Every entry in this file is a machine-learned estimate of what the listed functional would return, not a calculated or measured result. Some random noise has been added.

[surrogate r2SCAN+rVV10] The interfacial work of separation for the Na(110)/BaO(001) (rock salt structure) junction incorporating 11.5 atoms of C per square nanometre (remark: this method failed a lab check: a work of adhesion's change between two substrates) is 0.30 J/m².
According to surrogate HSE06, the pairwise binding energy for interstitial Cl with an extra Cl atom between lattice sites as its nearest neighbour in Si (remark: all defects neutral) equals 0.33 eV.
In surrogate r2SCAN+rVV10, the work of separation associated with Rh(111) bonded to β-gallia-type Ga2O3(010) with 8.7 atoms of Al per square nanometre in between (remark: this method failed a lab check: a work of adhesion's change between two substrates) is 3.02 J/m2.
Using surrogate r2SCAN, we find that the segregation energy (final minus initial energy as the dopant leaves the semiconductor interior for the best interface site) for an interstitial F atom at the HfSi2 (C49)/Ge(001) interface (remark: an idealized interface) is -1.8 eV.
With exchange and correlation described by surrogate HSE06, the defect-defect binding energy for an added Au atom on top of the layer paired with the Na-on-W substitution at nearest-neighbour distance in monolayer WSe2 (remark: all defects neutral) is about 1.7 eV.
The surrogate r2SCAN data give the dopant segregation energy for substitutional B at the buried interface of VN (rock salt)-covered Si(110) (remark: an idealized interface) as -0.7 eV.
This section concerns Mg on the Si sublattice at the buried interface of PdCu3-covered Si(111) (remark: an idealized interface), whose segregation energy per atom (most stable interface position minus a position inside the semiconductor) in surrogate r2SCAN is -3.0 eV.
Next is substitutional Cu immediately neighbouring the F_Ge substitutional defect in germanium, where surrogate HSE06 puts the binding energy (drop in energy from two distant neutral defects to one neutral pair) at 1.94 eV.
Within surrogate r2SCAN, the relaxed work of adhesion for the Pd(111)/delafossite-type PtCoO2(11-20) stack with 6.1 atoms/nm² of C between the layers (remark: not checked against measurements) comes to 1.7 J/m².
As for Bi on the Si sublattice at the interface that Si(001) forms with amorphous Al2Ti2O7 (remark: an idealized interface; a learned potential made the glass), the interfacial segregation energy (energy at the preferred interface site, taking the semiconductor interior as zero) with surrogate r2SCAN comes out at -0.5 eV.
As for an extra Cu atom between lattice sites at the interface between Al and Si(001) (remark: an idealized interface), the energy of segregation (dopant at the optimal interface site minus dopant in the semiconductor) with surrogate r2SCAN comes out at about -1.5 eV.
Result for the Ag(111)/Ti-ended Ti5Si3(10-11) (Mn5Si3 structure) boundary decorated with an amount of C equivalent to 1/2 ML (remark: this method has passed no lab check, and failed one on pairs that react), surrogate r2SCAN+rVV10 level, work of separation after relaxation: about 1.58 J/m².
In the surrogate r2SCAN description of C occupying one Ge site at the plane of contact between ErGa3 and Ge(001) (remark: an idealized interface), the solute segregation energy (energy with the dopant at its preferred interface site less that with it in the semiconductor) is about -1.69 eV.
What does surrogate r2SCAN+rVV10 give for the relaxed adhesion energy (work per area to split the interface, minimized over which surface keeps the impurity) of the Tl(0001)/W2C(101) (ζ-Fe2N structure) interface after the addition of S impurities at 4.7e14 cm⁻² (remark: this method has passed no lab check, and failed one on pairs that react)? about 1.2 J/m².
